Output of a DFT surrogate:

Co2AlS4 (Fd-3m, cubic) | ML-GGA-PBEsol | G: 50 GPa
CaMgSi4 (Immm, orthorhombic) | ML-r2SCAN meta-GGA | G: 34 GPa
Mg5ZnP (Amm2) | ML-r2SCAN meta-GGA | G: 24 GPa
Mg3TeO6 (P21/c, monoclinic) | ML-r2SCAN meta-GGA | G: 87 GPa
Ba10Cu3Si4PtAu3 (P-4m2, tetragonal) | ML-r2SCAN meta-GGA | G: 14 GPa
LaMg5P4 (P-3m1) | ML-r2SCAN meta-GGA | G: 35 GPa
Sr3Cr2S6 (R-3c) | ML-r²SCAN+rVV10 | G: 38 GPa
CaSc8AlO12 (R3m, rhombohedral) | ML-r2SCAN meta-GGA | G: 80 GPa